Crystal & Symmetry & Functional & Result \\
\hline
InMo$_{6}$S$_{8}$(11$\bar{2}$0) & R$\bar{3}$, No. 148 & ML-DFT (r2SCAN) & mean in-plane tensile surface stress 0.2 N/m \\
cerium monosilicide (CeSi) & Cmcm, No. 63 & ML-DFT (r2SCAN) & 633 nm reflectance 47 % \\